ML-r2SCAN meta-GGA gives Hf₃Ti₈Fe₇C₁₈ (No. 162) an estimated band gap of 0.0 eV. ML-r2SCAN meta-GGA predicts that La₇InNb₂₄S₇₂ (No. 1) has an estimated band gap of 0.8 eV. ML-r2SCAN+rVV10 predicts that RbAgLaCl₅ (No. 15) has an estimated band gap of 4.0 eV. ML-r2SCAN+rVV10 predicts that AgCu2PTe4 (Immm) has an estimated band gap of 0.0 eV.